Estimated by a model fitted to DFT

AuSn (0001) (P63/mmc)/KF (100) (Fm-3m) was studied in ML-r2SCAN+rVV10 (remark: this method failed a lab check: work of separation), where its interfacial work of separation equals 0.25 J m⁻².
I41/amd Sn(110) on Fm-3m SrCl2(111) was studied in ML-r2SCAN+rVV10 (remark: this method failed a lab check: work of separation), where its interfacial work of separation equals 0.28 J m⁻².
PtGeSe (100) (Pca21)/Cs2P3 (111) (Fmmm) was studied in ML-r2SCAN+rVV10, where its interfacial work of separation equals 0.55 J m⁻².
Within ML-r2SCAN+rVV10, SrHg (100) (Pm-3m)/VTc (110) (Pm-3m) is found to have an interfacial work of separation of 2.38 J m⁻².
Within ML-r2SCAN+rVV10, V2C (110) (Pbcn)/CaCl2 (110) (Pnnm) (remark: this method failed a lab check: work of separation) is found to have an interfacial work of separation of 0.87 J m⁻².
ThNi2 (0001) (P6/mmm)/Ta4N5 (100) (I4/m) was studied in ML-r2SCAN+rVV10, where its interfacial work of separation equals 3.67 J m⁻².
RhTe (10-10) (P63/mmc)/BaSnO3 (100) (Pm-3m) was studied in ML-r2SCAN+rVV10 (remark: this method failed a lab check: work of separation), where its interfacial work of separation equals 0.45 J m⁻².
TaAs (103) (I41md)/W5Si3 (100) (I4/mcm) was studied in ML-r2SCAN+rVV10, where its interfacial work of separation equals 2.3 J m⁻².
Within ML-r2SCAN+rVV10, TaAs (101) (I41md)/LaSn3 (111) (Pm-3m) is found to have an interfacial work of separation of 1.96 J m⁻².
PtSn2 (110) (Fm-3m)/PdCu3 (100) (Pm-3m) was studied in ML-r2SCAN+rVV10, where its interfacial work of separation equals 2.52 J m⁻².
Within ML-r2SCAN+rVV10, La (111) (Fm-3m)/Cr5B3 (112) (I4/mcm) is found to have an interfacial work of separation of 3.56 J m⁻².
KAuO2 (010) (Pmmm)/LiF (100) (Fm-3m) was studied in ML-r2SCAN+rVV10, where its interfacial work of separation equals 0.2 J m⁻².
Within ML-r2SCAN+rVV10, YRh2 (100) (Fd-3m)/Cs2TeBr6 (100) (Fm-3m) (remark: this method failed a lab check: work of separation) is found to have an interfacial work of separation of 0.61 J m⁻².
Within ML-r2SCAN+rVV10, HfN (100) (Fm-3m)/Ba2HfS4 (001) (I4/mmm) (remark: this method failed a lab check: work of separation) is found to have an interfacial work of separation of 1 J m⁻².
BeO (11-20) (P63mc)/GeTe (111) (Fm-3m) was studied in ML-r2SCAN+rVV10, where its interfacial work of separation equals 0.3 J m⁻².
Ti3Se4 (10-10) (P63/m)/Mo2C (010) (Pbcn) was studied in ML-r2SCAN+rVV10, where its interfacial work of separation equals 2.45 J m⁻².